These calculated values have been blurred a little, so none is exact

## MgO in Fm-3m, Pt migration by the interstitial mechanism, rock-salt, charge +2
approximate r²SCAN results
migration barrier (in all three dimensions): 0.81 eV